Machine-learning estimates, not calculations

m-ZrO$_{2}$, Hf$_{\mathrm{Zr}}$–Te$_{\mathrm{O}}$ pair by ML-estimated HSE06 → binding energy (positive if they attract) (Fermi level at the conduction band's bottom) 0.26 eV
ZrHfO$_{4}$ (No. 7), Ag$_{\mathrm{Hf}}$–W$_{\mathrm{Zr}}$ pair, an ordered alloy by ML-predicted HSE06 (remark: shallow levels aren't counted) → transition level above valence band (-3/-4) 5.16 eV
diamond cubic Si (Fd-3m), interstitial Cl next to interstitial Cu by ML-predicted HSE06 (remark: shallow levels aren't counted) → transition level above valence band (+2/+1) 0.47 eV
wurtzite AlN, Ga$_{\mathrm{Al}}$–Ta$_{\mathrm{Al}}$ pair by ML-estimated HSE06 (remark: shallow levels aren't counted) → transition level above valence band (-1/-2) 5.46 eV
zinc-blende SiGe (No. 216), Pd$_{\mathrm{Si}}$–F$_{\mathrm{i}}$ pair, an ordered alloy by surrogate HSE06 (remark: shallow levels aren't counted) → transition level above valence band (+1/0) 0.2 eV
α-quartz GeO$_{2}$, Cr interstitial migration, charge state 0 by estimated r2SCAN → migration barrier 0.99 eV
alpha-GaN, Cu$_{\mathrm{Ga}}$–O$_{\mathrm{N}}$ pair by ML-estimated HSE06 → binding energy (positive if they attract) (Cu_Ga(0) + O_N(+1) → Cu_Ga–O_N(+1)) 0.38 eV
fluorite CaF$_{2}$, Cl$_{\mathrm{i}}$–H$_{\mathrm{i}}$ pair by ML-estimated HSE06 → binding energy (positive if they attract) (Cl_i(-1) + H_i(-1) → Cl_i–H_i(-2)) -0.19 eV
h-boron nitride, defect pair of a N antisite on the B site and a Zn dopant on a B site by ML-HSE06 → binding energy (positive if they attract) (between neutral defects) 2.41 eV
β-Ga$_{2}$O$_{3}$, C$_{\mathrm{O}}$–N$_{\mathrm{O}}$ pair by ML-predicted HSE06 (remark: shallow levels aren't counted) → transition level above valence band (+1/-1) 3.03 eV
HfO2 (Pca21), As on Hf's site next to F on O's site by ML-HSE06 (remark: shallow levels aren't counted) → transition level above valence band (0/-2) 4.62 eV
4H-SiC, Cl at the C position next to vanadium at the C position by ML-HSE06 (remark: shallow levels aren't counted) → transition level above valence band (+3/+2) 1.06 eV